{"formula": "InAs", "sg": "P6_3mc", "case": "P substituting for As (P_As)", "xc": "ML-HSE06", "remark": "further charges may be stable", "transition level above valence band (0/-1) [eV]": 1.1}
{"formula": "YNbO4", "sg": "I4_1/a", "case": "N substituting for O (N_O)", "xc": "ML-r²SCAN with HSE06 band edges", "remark": "further charges may be stable", "transition level above valence band (0/-1) [eV]": 1.9}
{"formula": "ZnGeAsP", "sg": "Cc", "case": "C substituting for As (C_As)", "xc": "ML-DD-RSH-CAM", "remark": "further charges may be stable", "transition level above valence band (0/-1) [eV]": 0.0}
{"formula": "wurtz-stannite Cu2ZnSiS4", "case": "missing Si atom (V_Si)", "xc": "ML-HSE06", "remark": "further charges may be stable", "transition level above valence band (0/-1) [eV]": 0.8}
{"formula": "Zn2SnGeN4", "sg": "Pmn21", "case": "Mn on Sn's site", "xc": "ML-r²SCAN with HSE06 band edges", "remark": "further charges may be stable", "transition level above valence band (0/-1) [eV]": 1.6}
{"formula": "GeSe2", "sg": "P2_1/c", "case": "As substituting for Ge (As_Ge)", "xc": "ML-DD-RSH-CAM", "remark": "further charges may be stable", "transition level above valence band (0/-1) [eV]": 2.1}
{"formula": "cryolite-type Na3InF6", "case": "missing F atom (V_F)", "xc": "ML-DD-RSH-CAM", "remark": "further charges may be stable", "transition level above valence band (0/-1) [eV]": 9.3}
{"formula": "GeSeS", "sg": "P2_1/c", "case": "Cr substituting for Ge (Cr_Ge)", "xc": "ML-r²SCAN+rVV10 with HSE06 band edges", "remark": "further charges may be stable", "transition level above valence band (0/-1) [eV]": 1.5}
{"formula": "MgTe2O5", "sg": "Pbcn", "case": "Sb substituting for Te (Sb_Te)", "xc": "ML-HSE06", "remark": "further charges may be stable", "transition level above valence band (0/-1) [eV]": 0.6}
{"formula": "AgHfSi2O7", "sg": "C2", "case": "Mg on Si's site", "xc": "ML-DD-RSH-CAM", "remark": "further charges may be stable", "transition level above valence band (0/-1) [eV]": 1.5}
{"formula": "ordered In0.875Ga0.125P", "sg": "F-43m", "case": "B substituting for P (B_P)", "xc": "ML-r²SCAN+rVV10 with HSE06 band edges", "remark": "further charges may be stable", "transition level above valence band (0/-1) [eV]": 0.3}
{"formula": "BaTiF6", "sg": "R-3m", "case": "Al substituting for Ti (Al_Ti)", "xc": "ML-DD-RSH-CAM", "remark": "further charges may be stable", "transition level above valence band (0/-1) [eV]": 4.0}
{"formula": "BaAg2MgV2O8", "sg": "P-3", "case": "Sr substituting for Mg (Sr_Mg)", "xc": "ML-r²SCAN with HSE06 band edges", "remark": "further charges may be stable", "transition level above valence band (0/-1) [eV]": 4.2}
{"formula": "Ca2(Se2O5)(SeO3)", "sg": "P-1", "case": "N substituting for O (N_O)", "xc": "ML-HSE06", "remark": "further charges may be stable", "transition level above valence band (0/-1) [eV]": 2.2}
{"formula": "Na5SnP3", "sg": "P2_1/c", "case": "Al substituting for Sn (Al_Sn)", "xc": "ML-DD-RSH-CAM", "remark": "further charges may be stable", "transition level above valence band (0/-1) [eV]": 0.5}
{"formula": "Cu2ZnGeTe3S", "sg": "Cm", "case": "N on S's site", "xc": "ML-HSE06", "remark": "further charges may be stable", "transition level above valence band (0/-1) [eV]": 0.0}
{"formula": "Al3O3N", "sg": "R-3m", "case": "Mn substituting for Al (Mn_Al)", "xc": "ML-HSE06", "remark": "further charges may be stable", "transition level above valence band (0/-1) [eV]": 2.9}
{"formula": "Mg2TeSe", "sg": "I-42d", "case": "N on Se's site", "xc": "ML-HSE06", "remark": "further charges may be stable", "transition level above valence band (0/-1) [eV]": 0.5}
{"formula": "Nb3SBr7", "sg": "P3m1", "case": "Te substituting for Br (Te_Br)", "xc": "ML-r²SCAN+rVV10 with HSE06 band edges", "remark": "further charges may be stable", "transition level above valence band (0/-1) [eV]": 1.0}
{"formula": "CsAgTe", "sg": "P4/nmm", "case": "Te antisite on the Cs site (Te_Cs)", "xc": "ML-r²SCAN+rVV10 with HSE06 band edges", "remark": "further charges may be stable", "transition level above valence band (0/-1) [eV]": 0.6}
{"formula": "GaBiF6", "sg": "R-3", "case": "missing F atom (V_F)", "xc": "ML-HSE06", "remark": "further charges may be stable", "transition level above valence band (0/-1) [eV]": 4.5}
{"formula": "ordered Ge0.25Si0.75O2", "sg": "P3_221", "case": "N substituting for Ge (N_Ge)", "xc": "ML-r²SCAN with HSE06 band edges", "remark": "further charges may be stable", "transition level above valence band (0/-1) [eV]": 4.0}
{"formula": "Zn4BeS5", "sg": "I-4m2", "case": "Li substituting for Be (Li_Be)", "xc": "ML-HSE06", "remark": "further charges may be stable", "transition level above valence band (0/-1) [eV]": 0.2}
{"formula": "As2O5", "sg": "P2_12_12_1", "case": "N substituting for O (N_O)", "xc": "ML-HSE06", "remark": "further charges may be stable", "transition level above valence band (0/-1) [eV]": 2.4}